Estimates from a network trained on simulations (not calculations).

Q: What does ML-r2SCAN+rVV10 give for MgO(100) covered by Pt(111)?
A: The closest atomic contact across the interface is 2.44 Å.

Q: What does ML-r2SCAN+rVV10 give for RhF$_3$(10$\bar{1}$4) covered by AlB2-type YSi$_2$(10$\bar{1}$0)?
A: The closest atomic contact across the interface is 1.77 Å.